# Neural-network predictions for known or invented materials

Zn3BeSe4 (space group I-42m, #121), neutral Zn vacancy defect (Vac_{Zn}), zinc chemical potential at its upper limit by ML-r2SCAN meta-GGA -> defect formation enthalpy ΔHf 3.77 eV